Predictions of a model fitted to DFT for possibly hypothetical materials (not simulated directly)

ML-r²SCAN predicts that a crystalline Nb3VN4/a-ZrO2 stack (remark: a learned potential made the glass; this method failed a lab check) has an effective work function of 3.67 eV.
ML-r²SCAN predicts that a Cr3Mn/a-ZrO2 stack (remark: a learned potential made the glass; this method failed a lab check) has an effective work function of 4.12 eV.
ML-r²SCAN predicts that crystalline Hf3MoC4 on amorphous ZrO2 with 2 O/nm² between them (remark: a learned potential made the glass; this method failed a lab check) has an effective work function of 3.66 eV.
ML-r²SCAN predicts that a crystalline HfLu/a-Al2O3 stack (remark: a learned potential made the glass; this method failed a lab check) has an effective work function of 3.37 eV.
ML-r²SCAN predicts that a largely disordered Zr3Os/a-HfO2 stack (remark: a learned potential made the glass; this method failed a lab check) has an effective work function of 3.56 eV.
ML-r²SCAN gives a largely disordered HfPt/a-ZrO2 stack, with 2 O/nm² at the interface (remark: a learned potential made the glass; this method failed a lab check) an effective work function of 3.61 eV.
ML-r²SCAN predicts that a Ti3Ag/a-HfO2 stack (remark: a learned potential made the glass; this method failed a lab check) has an effective work function of 3.58 eV.
ML-r²SCAN gives a crystalline Zr3ScC4/a-ZrO2 stack (remark: a learned potential made the glass; this method failed a lab check) an effective work function of 3.63 eV.